Estimates, from a fitted model

compound | ML-estimated fusion temperature [K]
Ti2EuSrO6 | 2100
FeMg2Sb [I4/mmm] | 1200
SiNiIr [Pnma] | 1600
Tb26Pd8In9 | 1300
Mo3ScCl15 | 580
FeTeMoO6 | 1000
PtI2 | 800
AgAsP2Se6 | 750
CdIn4GeSe5 | 1100
InAgI4 | 600
OLu2 | 2300
Zr3Sb4 | 1800
Au3W | 1500
Ru8Sn9Lu26 | 1600
H2CO3 | 300
Na0.9Rb1.1 [Im-3m] | 340
Cd2Li5 [R-3m] | 580
Rb3Lu4C9S3N15 | 1100
InPSeZn | 1400
Zn0.05Cd0.95As2 | 900
Si3H5P2OBr | 490
PbBi3Ag3Se7 | 1000
SbNi5 [C2] | 1400
I2O7 | 460
Ni3Ta2ZrO10 | 2100
Cs3Rb3SmY2I15 | 900
Sc2Li2GeSe6 | 1200
AlO | 1900
YBe13 | 1900
Ca0.9Sr0.1F2 | 1500
In4MgSe7 [Pc] | 1200
Rb2PrI5 | 860